formula; space group; system; method; result
rhombohedral intermetallic Ta5Nb2Ni6; R-3m; -; ML-r2SCAN; universal anisotropy 0.08
triclinic FeZnP2O7; P-1; -; ML-r2SCAN; F_vib including zero-point energy at 600 K -9 meV per atom
tetragonal gadolinium boride (GdB4); P4/mbm; -; ML-r2SCAN; cell volume per atom 10 Å3/atom
tetragonal lanthanum scandium sulfide (La4ScS5); I4/mmm; -; ML-r2SCAN; universal anisotropy 2.6
rhombohedral calcium lanthanum tantalum nitride (Ca3LaTa3N8); R-3m; -; ML-r2SCAN; elastic stiffness C12 95 GPa
triclinic Ge12H12Cl2O8U; P-1; -; ML-r2SCAN+rVV10 shifted to the HSE06 gap; ideal solar cell efficiency η (thickness L = 0.5 μm, direct absorption) 4 %
trigonal BiYGeO6; P312; neutral oxygen vacancy; ML-r2SCAN+rVV10; change in total cell magnetization due to one vacancy 0.00 μ_B
rhombohedral magnesium zirconium antimonide (MgZrSb2); R-3m; -; ML-r2SCAN+rVV10; spectral reflectance R(λ) at 550 nm 36 %